Predictions of a model fitted to DFT for materials that may not exist (not simulated directly)

Calculations on CdGa12O19 (P63mc) with ML-DFT (r2SCAN) yield a hole mass of 5.7 m_0.
Calculations on orthorhombic K6NiH10Pt (P21212) with ML-DFT (r2SCAN) yield a hole mass of 24.9 m_0.
Calculations on orthorhombic BaSr2WN4 (Pbca) with ML-DFT (r2SCAN) yield a hole mass of 7.8 m_0.
With ML-r2SCAN+rVV10, we obtain for orthorhombic CaYAgSe2S (Cmcm) a hole mass of 0.85 m_0.
Calculations on triclinic C22H20Br2N4Se6Ge2 (P-1) with ML-r2SCAN+rVV10 yield a hole mass of 5.4 m_0.
With ML-r2SCAN+rVV10, we obtain for monoclinic C6F8N2S4 (P21/c) a hole mass of 5.2 m_0.
Calculations on Na5Br4Cl (Immm) with ML-r2SCAN+rVV10 yield a hole mass of 1.97 m_0.
Calculations on triclinic CuTaO3 (P-1) with ML-DFT (r2SCAN) yield a hole mass of 7.2 m_0.
With ML-r2SCAN+U, we obtain for TaOCl (P2/m) a hole mass of 2.44 m_0.
Calculations on tetragonal TmBi2O4Cl (P4/mmm) with ML-DFT (r2SCAN) yield a hole mass of 1.07 m_0.
Calculations on monoclinic Na2AgCuTe2 (Pm) with ML-DFT (r2SCAN) yield a hole mass of 0.42 m_0.
With ML-HSE06 with spin-orbit coupling where it matters, averaged at 300 K, we obtain for tetragonal Zn2B4Mo3O17 (P42/mcm) an average hole effective mass (HSE06) of 2.92 m_0.